1. ZrSc3Sn2BiSe8 (space group R-3m): ML-r²SCAN+rVV10 free-carrier plasma frequency 2.2 eV
2. Pd12MnSb3 (space group P4/mmm, #123): ML-r2SCAN free-carrier plasma frequency 2.7 eV
3. BiHg5 (space group P6/mmm, #191): ML-r2SCAN free-carrier plasma frequency 6.0 eV
4. Mn8Co3P14Rh7 (space group P4/mmm, #123): ML-r2SCAN free-carrier plasma frequency 2.4 eV
5. Al4CuFe2 (space group R-3m, #166): ML-r2SCAN free-carrier plasma frequency 3.4 eV
6. Ti3C (space group P6322): ML-r2SCAN free-carrier plasma frequency 2.5 eV
7. Al2CuLa2 (space group C2/m, #12): ML-r2SCAN free-carrier plasma frequency 2.4 eV
8. Ta3O4N (space group P-1, #2): ML-r2SCAN free-carrier plasma frequency 2.1 eV
9. Re3NiIr2ZnAl2 (space group Amm2): ML-r2SCAN free-carrier plasma frequency 2.9 eV
10. Cu3La2Si5 (space group P4mm, #99): ML-r2SCAN free-carrier plasma frequency 3.8 eV
11. Cr6Si5Ag5BP (space group P21, #4): ML-r2SCAN free-carrier plasma frequency 1.6 eV
12. RuTiSi (space group P-62m, #189): ML-r2SCAN free-carrier plasma frequency 3.1 eV
13. FeNbHf2 (space group P3m1, #156): ML-r2SCAN free-carrier plasma frequency 3.1 eV
14. BaZnGa2 (space group R-3m): ML-r2SCAN free-carrier plasma frequency 4.1 eV
15. IrHo2Ge (space group Amm2, #38): ML-r2SCAN free-carrier plasma frequency 3.4 eV
16. InNd11Ge3Te7 (space group Fddd, #70): ML-r²SCAN+rVV10 free-carrier plasma frequency 2.6 eV
17. ScP2 (space group Cmcm, #63): ML-r2SCAN free-carrier plasma frequency 4.8 eV
18. GaZr4Er5Sb3 (space group C2, #5): ML-r2SCAN free-carrier plasma frequency 2.1 eV
19. Rh4Cd2Al5MnHo (space group P4/mmm, #123): ML-r2SCAN free-carrier plasma frequency 3.6 eV
20. Zr2Ta4Ni5P5Ir2 (space group Cmce): ML-r2SCAN free-carrier plasma frequency 2.1 eV
21. Ti2Cr3Ni (space group R-3m): ML-r2SCAN free-carrier plasma frequency 3.5 eV
22. Ga3IrLi2 (space group I4/mmm, #139): ML-r2SCAN free-carrier plasma frequency 5.3 eV
23. RhTiB (space group P-62m, #189): ML-r2SCAN free-carrier plasma frequency 3.6 eV
24. Y2ZnAg5SbTe9 (space group P21/m): ML-r²SCAN+rVV10 free-carrier plasma frequency 1.6 eV
25. Ni3CuScY7 (space group P63mc, #186): ML-r2SCAN free-carrier plasma frequency 1.6 eV
26. Bi3SbTe2 (space group C2/c, #15): ML-r2SCAN r2SCAN plasma frequency 7.2 eV
27. Mg5Au2Zn (space group Pbam): ML-r2SCAN free-carrier plasma frequency 6.2 eV
28. FeTiGe (space group P-62m, #189): ML-r2SCAN free-carrier plasma frequency 2.0 eV
29. AuTi2As (space group R-3m, #166): ML-r2SCAN free-carrier plasma frequency 3.0 eV
30. SrPtZn2Ga (space group Imm2): ML-r2SCAN free-carrier plasma frequency 5.5 eV
31. MoW6V (space group Cmmm, #65): ML-r2SCAN free-carrier plasma frequency 6.7 eV
32. Cr3YBa2O8 (space group P4/mmm, #123): ML-r²SCAN+U free-carrier plasma frequency 1.6 eV